A fitted model's guesses for materials that may not exist (not calculations)

Calculations on Sc₈SiSe₃ [No. 6] with ML-r²SCAN yield a shear modulus G of 47.6 GPa.
Calculations on a Re(0001) contact to phosphorene monolayer with ML-r²SCAN+rVV10 yield an unrelaxed interfacial cleavage energy of 3.81 J/m^2.
With ML-r²SCAN, we obtain for Y₆Zn₂Co₆Ni [No. 156] a free-carrier plasma frequency of 1.83 eV.
Calculations on KBeScTe₃ [No. 63] with ML-r²SCAN yield a bulk modulus B of 24.6 GPa.
With ML-r²SCAN, we obtain for Tl₃PbSc₇S₁₃ [No. 161] a bulk modulus B of 54 GPa.
Calculations on MgSiO3 [P21/m] with ML-r²SCAN yield a bulk modulus B of 94 GPa.
With ML-r²SCAN+rVV10, we obtain for Ga–S glass (31 at.% Ga and 69 at.% S) (remark: a learned potential made the glass) a gravimetric density of 2.97 g/cc.
Calculations on CaGa₂SnAs₄ [No. 121] with ML-HSE yield a predicted energy band gap of 0.68 eV.